Values estimated by a neural network for possibly hypothetical materials.

GaP (111)B/hexagonal CdSe (0001)A by ML-r2SCAN+rVV10 with HSE06 band edges → valence band step from the substrate to the film 0.6 eV
Sc3Si6N11 (P4bm) by ML-r2SCAN+rVV10 → enthalpy of formation -1.5 eV per atom